Surrogate-model predictions

1. orthorhombic Ti6Ge5 (010) grown on tetragonal Fe2B (001): ML-predicted r²SCAN+rVV10 W_sep 3.9 J/m^2
2. Pm-3m CsAu(110) on Pm-3m LaAlO3(110): ML-predicted r²SCAN+rVV10 W_sep 0.6 J/m^2
3. cubic AuZn (110) grown on cubic RbI (110): ML-predicted r²SCAN+rVV10 (remark: this method failed a lab check: work of separation) W_sep 0.4 J/m^2
4. marcasite-type NiSb2 (010) grown on rhombohedral KYS2 (0001): ML-predicted r²SCAN+rVV10 (remark: this method failed a lab check: work of separation) W_sep 0.3 J/m^2
5. rhombohedral Ni3C (01-12) grown on half-Heusler HoAuSn (110): ML-predicted r²SCAN+rVV10 (remark: this method failed a lab check: work of separation) W_sep 3.2 J/m^2
6. L12 ScRh3 (100) grown on CaCu5-type YCo5 (10-10): ML-predicted r²SCAN+rVV10 W_sep 4.2 J/m^2
7. monoclinic MoO2 (100) grown on palmierite-type Ba3P2O8 (0001): ML-predicted r²SCAN+rVV10 (remark: this method failed a lab check: work of separation) W_sep 0.6 J/m^2
8. Cmcm Hf3AlN(010) on F-43m BeTe(110): ML-predicted r²SCAN+rVV10 (remark: this method failed a lab check: work of separation) W_sep 2 J/m^2
9. cubic Ge (110) grown on hexagonal TlInS2 (0001): ML-predicted r²SCAN+rVV10 W_sep 0.7 J/m^2
10. Ibam Ba2ZnBi2(110) on Fm-3m PbS(111): ML-predicted r²SCAN+rVV10 W_sep 0.7 J/m^2
11. cubic NbO (100) grown on fcc Co (111): ML-predicted r²SCAN+rVV10 W_sep 4.4 J/m^2
12. bcc Li (111) grown on orthorhombic AlGaN2 (100) [wurtzite (11-20)]: ML-predicted r²SCAN+rVV10 (remark: this method failed a lab check: work of separation) W_sep 1.9 J/m^2
13. fcc Co (111) grown on orthorhombic TiSi (001): ML-predicted r²SCAN+rVV10 W_sep 3.7 J/m^2
14. rhombohedral MoB2 (10-14) grown on CrB-type TaB (010): ML-predicted r²SCAN+rVV10 W_sep 4.6 J/m^2
15. P63/mmc Ho(0001) on Fm-3m Rb2S(111): ML-predicted r²SCAN+rVV10 (remark: this method failed a lab check: work of separation) W_sep 0.6 J/m^2
16. cubic Fe (110) grown on C15 ZrW2 (111): ML-predicted r²SCAN+rVV10 W_sep 5.4 J/m^2
17. Bi(0001) on Si-ended W5Si3(110) (W5Si3 structure): ML-predicted r²SCAN+rVV10 (remark: this method has passed no lab check, and failed one on pairs that react) W_sep 0.8 J/m^2
18. I-42m Cu2CdGeSe4(001) on Pnma LaLuO3(100): ML-predicted r²SCAN+rVV10 W_sep 0.8 J/m^2
19. Nb (110) on a NbC (001) substrate: ML-predicted r²SCAN+rVV10 (remark: this method has passed no lab check, and failed one on pairs that react) W_sep 3.7 J/m^2
20. zinc-blende AlSb (111)A grown on cubic SrCl2 (111): ML-predicted r²SCAN+rVV10 W_sep 0.2 J/m^2
21. Ca (001) on an ε-TaN-structured TaN (10−11) substrate: ML-predicted r²SCAN+rVV10 (remark: this method has passed no lab check, and failed one on pairs that react) W_sep 2.2 J/m^2
22. tetragonal Co2B (211) grown on cubic HfN (100): ML-predicted r²SCAN+rVV10 W_sep 3.5 J/m^2
23. cubic SnTe (100) grown on hexagonal AlN (10-10): ML-predicted r²SCAN+rVV10 W_sep 1 J/m^2
24. Ba(110) on CoSi(001) (FeSi structure): ML-predicted r²SCAN+rVV10 (remark: this method has passed no lab check, and failed one on pairs that react) W_sep 2.2 J/m^2
25. trigonal MgI2 (0001) grown on orthorhombic Ba2ZnSb2 (010): ML-predicted r²SCAN+rVV10 W_sep 0.3 J/m^2
26. hexagonal Ta4AlC3 (0001) grown on orthorhombic Sr2PdO3 (001): ML-predicted r²SCAN+rVV10 (remark: this method failed a lab check: work of separation) W_sep 1.8 J/m^2
27. tetragonal NbAs (001) grown on SnSe (010) [Cmcm]: ML-predicted r²SCAN+rVV10 (remark: this method failed a lab check: work of separation) W_sep 2.8 J/m^2
28. Fddd TiGe2(111) on Pnnm NiSb2(010): ML-predicted r²SCAN+rVV10 W_sep 1.5 J/m^2
29. hexagonal Co (0001) grown on monoclinic PbTi3O7 (100): ML-predicted r²SCAN+rVV10 (remark: this method failed a lab check: work of separation) W_sep 0.9 J/m^2
30. Pnma SrHfO3(010) on C2/m AlNbO4(001): ML-predicted r²SCAN+rVV10 W_sep 1.5 J/m^2
31. hexagonal Ta2AlC (0001) grown on β-Mo2N (101): ML-predicted r²SCAN+rVV10 W_sep 5.1 J/m^2
32. P-3m1 NiTe2(0001) on R-3m SmSI(0001): ML-predicted r²SCAN+rVV10 (remark: this method failed a lab check: work of separation) W_sep 0.2 J/m^2